Surrogate-model predictions for materials that may not exist.

ML-r²SCAN gives the (100) surface of Tl2ZnO4 (space group Fd-3m) an E_surf of 0.79 J/m2.
ML-r2SCAN+U predicts that monoclinic Ti3GaO6 (space group C2) has a predicted band gap of 0.78 eV.
ML-HSE06 + SOC predicts that the Al0.75Ga0.25As0.375Sb0.625–Al0.125Ga0.875As0.1875Sb0.8125 heterointerface, strained to Zn0.125Cd0.875Se (001) (remark: this method failed a lab check) has a valence band offset E_v(Al0.75Ga0.25As0.375Sb0.625) − E_v(Al0.125Ga0.875As0.1875Sb0.8125) of -0.39 eV.
ML-r²SCAN predicts that neutral V_N in anti-bixbyite Be3N2 (N-rich) has an E_form of 5.96 eV.
ML-r²SCAN gives monoclinic AlScSe3 (space group C2/m) an average electron effective mass of 0.73 mₑ.
ML-r²SCAN predicts that hexagonal GaRu3Gd2 (space group P63/mmc) has a predicted band gap of 0.00 eV.
ML-HSE06 gives CsK3Cd2Sn2 (space group Pm) a predicted band gap of 0.46 eV.
ML-r²SCAN predicts that tetragonal CaSr9Si6 (space group I4/m) has a ΔH_f of -0.46 eV/atom.
ML-r²SCAN gives amorphous tantalum aluminum scandium strontium oxynitride (Al/(Ta+Al+Sc+Sr) = 0.29, Sc/(Ta+Al+Sc+Sr) = 0.22, Sr/(Ta+Al+Sc+Sr) = 0.12, N/(N+O) = 0.37) (remark: a learned potential made the glass) a predicted E_g (with band tails) of 2.86 eV.
ML-r2SCAN+rVV10 gives Nb (110) deposited on TiSi2 (010) (C54 type) (remark: this method failed a lab check) a work of interfacial separation per unit area of 4.09 J/m2.
ML-r²SCAN predicts that monoclinic Bi4HgAu5Cs5 (space group C2/m) has an electronic contribution to the dielectric constant of 8.2.
an ML model of a learned potential gives a-Pb0.1Si0.07As0.3Se0.26S0.27 a density ρ of 3.87 g/cm3.